Predictions of a model fitted to DFT for real and hypothetical materials (not first-principles results)

[ML-r2SCAN+rVV10 shifted to the HSE06 gap] tetragonal Ca3Ni2O4Cl2 in I4/mmm, no. 139: E_onset (direct absorption, α = 1/μm) = 4.13 eV
[ML-r²SCAN] tetragonal Ca2ZnAg7 in P-4m2, no. 115: lowest plasmon energy ħω_pl = 7.6 eV
[ML-r²SCAN] LaTi4AgCN5 in P1: absorption cross section per particle volume (C_abs/V) for a small sphere immersed in water, 400 to 700 nm = 9.7 μm²/μm³
[ML-r2SCAN shifted to the HSE06 gap] triclinic Cs2Mg(H2P2O7)2·2H2O in P-1, no. 2: long-wavelength refractive-index anisotropy = 0.030
[ML-r²SCAN] tetragonal Ag3Si2O7 in P-4, no. 81: Debye temp. (from avg. phonon frequency) = 773 K
[ML-r²SCAN] monoclinic Pu2Sc12Zn3Ni2Bi3 in C2/c, no. 15: electron spin polarisation at εF = 28 %
[ML-r2SCAN+U and HSE06] SrFe2(As2O7)2 in P-1: phonon contribution to the static permittivity = 8.5
[ML-r2SCAN+U] monoclinic BaMoSiO6 in P2, no. 3: energy gain of the FM state over the most stable alternative spin configuration = -2 meV per magnetic atom
[ML-r²SCAN] tetragonal Cu2CdMnS4 in I-42m, no. 121: average phonon wavenumber = 192 cm⁻¹
[ML-r²SCAN] orthorhombic MnZnFeSn3 in Cmmm, no. 65: volume per atom = 19.7 Å3/atom
[ML-HSE] cubic Si2ZrN4 in Fd-3m, no. 227: predicted minimum direct band gap = 3.41 eV
[ML-r²SCAN] rhombohedral Mg2Ir3Sn in R-3m, no. 166: real dielectric function ε1(633 nm) = -6.0
[ML-r2SCAN+rVV10 shifted to the HSE06 gap] monoclinic Ge18H15ClO4 in P2_1, no. 4: E_onset (direct absorption, α = 10/μm) = 2.86 eV
[ML-r2SCAN+U] Ba3Y12Mo5Rh9O50 in P-1: separation of the two highest valence bands in the VBM spin channel = 0.021 eV
[ML-r²SCAN] zircon-type terbium vanadate: highest polar LO phonon frequency = 962 cm⁻¹
[ML-r2SCAN+U] monoclinic LuNiF5 in C2/c, no. 15: dE_g/dP = 8 meV/GPa
[ML-r²SCAN] orthorhombic ScZrAl2 in Cmmm, no. 65: interband contribution to ε2 at 0.75 eV = 38.1
[ML-r²SCAN] tetragonal BaSr3Al8InSi3 in I4/mmm, no. 139: average sound velocity = 3.38 km/s
[ML-r2SCAN with HSE06 band edges] Y2O3 in C2/m, Sn on Y's site, in the growth that favours it most (remark: further charges may be stable): formation energy at the VBM for charge state +1 = -2.21 eV
[ML-r²SCAN] YPd3Ag4 in I4/mmm: real dielectric function ε1(633 nm) = -2.1
[ML-r²SCAN] MgMoAs2 in P63/mmc, at 300 K: κph with boundary scattering for 100 nm grains = 7.9 W/m·K
[ML-r2SCAN+rVV10] NaCl(110) covered by Sn(100): interfacial distance = 3.22 angstrom
[ML-r²SCAN] Ru2ZrGa in Fm-3m: vibrational contribution to the free energy at 200 K = 9.7 meV atom⁻¹
[ML-r²SCAN] hexagonal Ba2Co3Ag3 in P6_3/mmc, no. 194: lowest plasmon energy ħω_pl = 8.1 eV